Calculated results with some random noise added

Calculations on Ti on Hf's site next to interstitial N in monoclinic HfO2 (space group P21/c) with approximate HSE06 (remark: Ti_Hf–N_i(+5) may not be converged; Ti_Hf–N_i can rearrange into a lower defect; N_i can rearrange into a lower defect) yield a complex binding energy, Ti_Hf(+1) + N_i(+3) + h⁺ → Ti_Hf–N_i(+5) of 1.71 eV.